cubic TiN(100) deposited on cubic BaSnO₃(100), coincidence cell 2 | ML-r2SCAN+rVV10 with HSE06 band edges (remark: this method failed a lab check) | n-type barrier height -0.81 eV
AgN₂O₂ [P2₁/c, #14], (100) slab | ML-r2SCAN+rVV10 | ionization potential (IP) 6.06 eV
Ca₂Si [Pnma, #62], Si self-interstitial | ML-r2SCAN with HSE06 band edges (remark: further charges may be stable) | (+/0) charge transition level above the VBM 0.36 eV
Ru2VZr [P4/mmm], (001) surface | ML-DFT-r2SCAN | H₂O adsorption energy (r2SCAN) -0.88 eV
Y₆RhSb₂ [P-62m, #189] | ML-r2SCAN+rVV10 | shear modulus 35.7 GPa
Ag₂CdSiTeSe₃ [Cm, #8], missing Se atom | ML-DD-RSH-CAM (remark: further charges may be stable) | acceptor ionization energy (0/-) 1.22 eV
trigonal HfTe₂(0001) deposited on tetragonal Ba₄Sb₂O(001) | ML-r2SCAN+rVV10 with HSE06 band edges (remark: this method failed a lab check) | n-type barrier height 1.08 eV
Fe(110) on HfO2(110) (polar orthorhombic hafnia structure) | ML-r2SCAN+rVV10 with HSE06 band edges | n-type barrier height 2.41 eV
NbV₃Co₄Au₃ [I4/mmm, #139], vanadium hopping between interstitial positions, path: the easiest | ML-r2SCAN on a learned potential's paths | migration barrier 0.67 eV
hexagonal Ru(10-11) with an orthorhombic AuSn₄(010) overlayer | ML-r2SCAN+rVV10 (remark: this method failed a lab check) | interfacial work of separation 3.08 J/m2
amorphous nickel-iron-silicon-boron (48 at.% Ni, 19 at.% Fe, 9 at.% Si and 24 at.% B) | ML-DFT-r2SCAN (remark: a learned potential made the glass) | material density 7.51 g/cm3
Hf3Zr5N2 [Ibam], (110) surface | ML-DFT-r2SCAN | specific surface energy 1.88 J/m2